A fitted model's guesses for known or invented materials.

When CaSbGa3 (Cmcm, orthorhombic) is calculated with ML-r²SCAN, the plasma energy is 3.90 eV.

When LaLi3 (R-3m, rhombohedral) is calculated with ML-r²SCAN, the plasma energy is 2.48 eV.

We ran ML-r²SCAN+U on LaCu3Ni4O12 (Im-3, cubic) and found that its plasma energy is 2.50 eV.

We ran ML-r²SCAN on In5Hg24Pd16 (I4/mmm, tetragonal) and found that its plasma energy is 4.12 eV.

When MgNb2Ir3 (P4/mmm) is calculated with ML-r²SCAN, the plasma energy is 6.17 eV.

When Sc2Ga9Al (P4/mmm, tetragonal) is calculated with ML-r²SCAN, the plasma energy is 6.28 eV.

We ran ML-r²SCAN on Y2ScZn6 (P6/mmm, hexagonal) and found that its plasma energy is 4.80 eV.

When Ti4CoPd3 (P4/mmm, tetragonal) is calculated with ML-r²SCAN, the plasma energy is 3.82 eV.

When BaSrPtCu (R3m) is calculated with ML-r²SCAN+rVV10, the plasma energy is 3.26 eV.

We ran ML-r²SCAN on LuZn6BRh4Au2 (P1) and found that its plasma energy is 3.59 eV.

When Ca2Zn3Sn (Pmm2, orthorhombic) is calculated with ML-r²SCAN, the plasma energy is 4.73 eV.

When LaNi2SbN (Cmcm, orthorhombic) is calculated with ML-r²SCAN, the plasma energy is 3.05 eV.

We ran ML-r²SCAN on LaPt4In4 (I4/mcm) and found that its plasma energy is 3.98 eV.

We ran ML-r²SCAN on Ca4Cu3Zn (Pmm2, orthorhombic) and found that its plasma energy is 4.46 eV.

We ran ML-r²SCAN on Tb2PtCu (P21/m, monoclinic) and found that its intraband plasma energy at the r2SCAN level is 4.07 eV.

When CaFe2In (Pmma, orthorhombic) is calculated with ML-r²SCAN, the plasma energy is 3.89 eV.

We ran ML-r²SCAN on RuPd4Zn5 (Pmmm, orthorhombic) and found that its plasma energy is 4.77 eV.

When Th10Sc3AgC6N13 (Im-3m) is calculated with ML-r²SCAN, the plasma energy is 2.38 eV.

We ran ML-r²SCAN+U on SrCeI4 (C2/c, monoclinic) and found that its plasma energy is 0.61 eV.

When Sr3InAgRu (P422, tetragonal) is calculated with ML-r²SCAN, the plasma energy is 2.46 eV.

When VMn2Al5 (I4/mmm, tetragonal) is calculated with ML-r²SCAN, the plasma energy is 3.12 eV.

We ran ML-r²SCAN on Zr2Cu2Si2Ni3 (C2/m, monoclinic) and found that its plasma energy is 3.13 eV.

We ran ML-r²SCAN on Co2Se3 (P21/m, monoclinic) and found that its plasma energy is 1.02 eV.

We ran ML-r²SCAN on La6GdDyC16 (P4/mmm, tetragonal) and found that its plasma energy is 3.74 eV.

When Y2AsSe (R-3m, rhombohedral) is calculated with ML-r²SCAN, the plasma energy is 4.76 eV.

We ran ML-r²SCAN on Nb2MoMn (Pmma, orthorhombic) and found that its plasma energy is 4.92 eV.

We ran ML-r²SCAN on TiRh2Pt (P4/mmm, tetragonal) and found that its plasma energy is 5.55 eV.

When NdAl2CoOs2Pt5 (R-3m, rhombohedral) is calculated with ML-r²SCAN, the plasma energy is 2.85 eV.

We ran ML-r²SCAN on Fe2CoNi5 (I4/mmm, tetragonal) and found that its plasma energy is 6.13 eV.

When Ti5CO5 (C2/m, monoclinic) is calculated with ML-r²SCAN, the plasma energy is 3.08 eV.

When Zn6HfSn (P4/mmm, tetragonal) is calculated with ML-r²SCAN, the plasma energy is 5.77 eV.

We ran ML-r²SCAN on Al5Fe4Ni15Te16 (P4mm) and found that its plasma energy is 1.60 eV.